Machine-learning estimates, not calculations

compound & method & remark & W$_{sep}$ [J/m²] \\
\hline
hexagonal MoTe$_{2}$ (0001) grown on trigonal BaMg$_{2}$Sb$_{2}$ (0001) & ML-r2SCAN+rVV10 & - & 0.37 \\
hexagonal GaN (0001)A grown on orthorhombic Ca$_{2}$SnO$_{4}$ (010) & ML-r2SCAN+rVV10 & - & 2.49 \\
cubic ScSb (100) grown on tetragonal In (001) & ML-r2SCAN+rVV10 & - & 0.85 \\
Pnma Ni2Ge(100) on Pbca ZnAs(001) & ML-r2SCAN+rVV10 & this method failed a lab check: work of separation & 1.65 \\
orthorhombic LaInO$_{3}$ (100) grown on cubic CdS (110) & ML-r2SCAN+rVV10 & - & 1.11 \\
hexagonal Pt$_{2}$B (10-10) grown on cubic CaSe (100) & ML-r2SCAN+rVV10 & this method failed a lab check: work of separation & 0.98 \\
rhombohedral GeSb$_{2}$Te$_{4}$ (0001) grown on rhombohedral Ga$_{2}$O$_{3}$ (01-12) & ML-r2SCAN+rVV10 & - & 0.41 \\
Fm-3m TaC(100) on Fm-3m PtSn2(111) & ML-r2SCAN+rVV10 & - & 1.08 \\
orthorhombic WP$_{2}$ (010) grown on orthorhombic Cu$_{2}$MgSiS$_{4}$ (010) & ML-r2SCAN+rVV10 & this method failed a lab check: work of separation & 0.41 \\
F-43m GaAs(110) on Ibam Ba2ZnAs2(010) & ML-r2SCAN+rVV10 & - & 0.54 \\
cubic Ag (111) grown on cubic CoAl (100) & ML-r2SCAN+rVV10 & - & 2.98 \\
hexagonal CdSe (0001)A grown on trigonal Mg$_{4}$Ta$_{2}$O$_{9}$ (0001) & ML-r2SCAN+rVV10 & - & 0.63 \\
monoclinic V$_{2}$O$_{5}$ (001) grown on monoclinic SrBiO$_{3}$ (011) & ML-r2SCAN+rVV10 & - & 0.72 \\
P63/mmc Cr2AlC(0001) on Fm-3m MgO(100) & ML-r2SCAN+rVV10 & this method failed a lab check: work of separation & 1.03 \\
rhombohedral PdCoO$_{2}$ (0001) grown on orthorhombic RuP$_{2}$ (010) & ML-r2SCAN+rVV10 & this method failed a lab check: work of separation & 4.42 \\
Pm-3m FeNi3(110) on Pm-3m Ti3AlC(110) & ML-r2SCAN+rVV10 & - & 4.62 \\
tetragonal In (101) grown on cubic BeS (111)B & ML-r2SCAN+rVV10 & this method failed a lab check: work of separation & 0.59 \\
tetragonal Ta$_{2}$Se (001) grown on tetragonal AgInS$_{2}$ (110) & ML-r2SCAN+rVV10 & this method failed a lab check: work of separation & 0.37 \\
cubic ZrRh$_{3}$ (111) grown on hexagonal YSi$_{2}$ (10-10) & ML-r2SCAN+rVV10 & - & 3.85 \\
Pm-3m Sr3SnO(100) on Pm-3m TbMg(100) & ML-r2SCAN+rVV10 & - & 1.93 \\
Pm-3m Pd3Sn(100) on R-3m SrCN2(01-12) & ML-r2SCAN+rVV10 & this method failed a lab check: work of separation & 0.96 \\
orthorhombic CaSnO$_{3}$ (010) grown on orthorhombic BaMgF$_{4}$ (010) & ML-r2SCAN+rVV10 & - & 0.78 \\
P-6m2 TaN(11-20) on Fm-3m GeTe(100) & ML-r2SCAN+rVV10 & this method failed a lab check: work of separation & 2.18 \\
P4/nmm PaAs2(001) on Fm-3m ZrN(100) & ML-r2SCAN+rVV10 & - & 1.36 \\